Learned estimates of DFT results for known or invented materials.

ML-r²SCAN predicts that KAlSnGeF8 (space group I4/mmm) (at 300 K) has a lattice thermal conductivity κ_pure of isotopically pure material of 0.88 W/m-K. ML-r²SCAN gives Ta9Ir8AlSi2Ge7 (space group Imm2) a r2SCAN-BTE orientationally averaged lattice thermal conductivity at room temperature in the isotopically pure limit of 25.8 W/m-K. ML-r²SCAN gives BaSrGa₄O₈ (space group P-31m, No. 162) (300 K) a lattice thermal conductivity κ_pure of isotopically pure material of 1.96 W/m-K. ML-r²SCAN predicts that Ba₆Sr₃Pb₃Cu₆Sn₆Nb₂S₃₂ (space group R3, No. 146) (temperature: 300) has a r2SCAN-BTE orientationally averaged lattice thermal conductivity at room temperature in the isotopically pure limit of 0.39 W/m-K. ML-r²SCAN gives CoOF (space group Cmce) a r2SCAN-BTE orientationally averaged lattice thermal conductivity at room temperature in the isotopically pure limit of 13.8 W/m-K. ML-r²SCAN gives SrAl₂As₂O₇ (space group R32, No. 155) (temperature: 300) a r2SCAN-BTE orientationally averaged lattice thermal conductivity at room temperature in the isotopically pure limit of 4.3 W/m-K. ML-r²SCAN predicts that La2O3 (space group R-3c) (temperature: 300) has a r2SCAN-BTE orientationally averaged lattice thermal conductivity at room temperature in the isotopically pure limit of 5.7 W/m-K. ML-r2SCAN+rVV10 gives SrP (space group Pbca, No. 61) (300 K) a lattice thermal conductivity κ_pure of isotopically pure material of 3.6 W/m-K. ML-r2SCAN+rVV10 predicts that AsSeCl (space group Pnma, No. 62) (300 K) has a lattice thermal conductivity κ_pure of isotopically pure material of 1.52 W/m-K. ML-r2SCAN+U predicts that K24Co11As2O29 (space group P212121) (at 300 K) has a lattice thermal conductivity κ_pure of isotopically pure material of 0.77 W/m-K. ML-r²SCAN gives Nd₂(CN₂)NBr (space group Cmmm, No. 65) (300 K) a lattice thermal conductivity κ_pure of isotopically pure material of 3.7 W/m-K. ML-r²SCAN predicts that TlGaO₂ (space group P-1, No. 2) (300 K) has a lattice thermal conductivity κ_pure of isotopically pure material of 1.68 W/m-K. ML-r2SCAN+rVV10 gives Mg₂Hg₃Se₅ (space group I-4m2, No. 119) a r2SCAN-BTE orientationally averaged lattice thermal conductivity at room temperature in the isotopically pure limit of 0.58 W/m-K. ML-r2SCAN+rVV10 gives KHgTlTe (space group F-43m, No. 216) (temperature: 300) a r2SCAN-BTE orientationally averaged lattice thermal conductivity at room temperature in the isotopically pure limit of 0.37 W/m-K. ML-r2SCAN+rVV10 gives C₄H₁₁NO₂ (space group P2₁/c, No. 14) (300 K) a lattice thermal conductivity κ_pure of isotopically pure material of 1.93 W/m-K. ML-r2SCAN+rVV10 predicts that Rb2HfCl6 (space group Fm-3m) (at 300 K) has a lattice thermal conductivity κ_pure of isotopically pure material of 0.57 W/m-K.